Estimated by a model fitted to DFT

We ran estimated r2SCAN+rVV10 on CaAg(001) (Cmcm) on an YScO3(100) (Pnma) substrate (remark: this method failed a lab check: work of separation) and found that its work of separation (WoS) is 1.46 J/m².

When Al(100) (Fm-3m) on a LaRhO3(001) (Pnma) substrate is calculated with estimated r2SCAN+rVV10 (remark: this method failed a lab check: work of separation), the work of separation (WoS) is 3.24 J/m².

When Pmmm KAuO2(010) on Fd-3m ZnRh2O4(100) is calculated with estimated r2SCAN+rVV10, the work of separation (WoS) is 1.22 J/m².

When Ta2B(211) (I4/mcm) on an Ir3Ge7(110) (Im-3m) substrate is calculated with estimated r2SCAN+rVV10, the work of separation (WoS) is 3.66 J/m².

We ran estimated r2SCAN+rVV10 on MoO2(100) (P21/c) on a FePt(001) (P4/mmm) substrate and found that its work of separation (WoS) is 2.36 J/m².

When Nb5Si3(110) (I4/mcm) on an AgInSe2(110) (I-42d) substrate is calculated with estimated r2SCAN+rVV10 (remark: this method failed a lab check: work of separation), the work of separation (WoS) is 2.58 J/m².

When Fe2B(101) (I4/mcm) on a RbTbSe2(10-11) (R-3m) substrate is calculated with estimated r2SCAN+rVV10 (remark: this method failed a lab check: work of separation), the work of separation (WoS) is 0.88 J/m².

We ran estimated r2SCAN+rVV10 on CaAg(001) (Cmcm) on a TbMg(100) (Pm-3m) substrate and found that its work of separation (WoS) is 1.74 J/m².

When TmIn3(110) (Pm-3m) on an YVO4(100) (I41/amd) substrate is calculated with estimated r2SCAN+rVV10 (remark: this method failed a lab check: work of separation), the work of separation (WoS) is 1.35 J/m².

We ran estimated r2SCAN+rVV10 on a film of Na(110) on YTaO4(010) (remark: this method failed a lab check: a work of adhesion's change between two substrates) and found that its interfacial cleavage energy is 0.66 J/m².

We ran estimated r2SCAN+rVV10 on Re(0001) on SrF2(110) (fluorite structure) (remark: this method failed a lab check: a work of adhesion's change between two substrates) and found that its interfacial cleavage energy is 0.43 J/m².

We ran estimated r2SCAN+rVV10 on MoSi2(101) (I4/mmm) on a Ti3AlN(100) (Pm-3m) substrate and found that its work of separation (WoS) is 3.25 J/m².

When PbS(110) (Fm-3m) on a Ge(110) (Fd-3m) substrate is calculated with estimated r2SCAN+rVV10, the work of separation (WoS) is 1.07 J/m².

We ran estimated r2SCAN+rVV10 on a film of K(110) on LaOBr(001) (remark: this method failed a lab check: a work of adhesion's change between two substrates) and found that its interfacial cleavage energy is 0.35 J/m².

We ran estimated r2SCAN+rVV10 on P63/mmc Ti2AlC(0001) on Pm-3m TiTc(110) and found that its work of separation (WoS) is 4.77 J/m².

When RbSmSe2(10-11) (R-3m) on a Ca2SiO4(100) (Pnma) substrate is calculated with estimated r2SCAN+rVV10, the work of separation (WoS) is 0.81 J/m².